Surrogate-model predictions

crystal & case & functional & result \\
\hline
baddeleyite (ZrO2) & Al at a Zr site paired with C in place of one Zr atom & surrogate HSE06 & binding energy (attraction positive) for Al_Zr(-1) + C_Zr(-4) → Al_Zr–C_Zr(-5) -0.07 eV \\
sapphire (Al2O3) & Ni substituting for Al paired with an extra, interstitial C atom & ML-predicted HSE06 & Fermi-level-dependent binding energy at the valence band's top -0.38 eV \\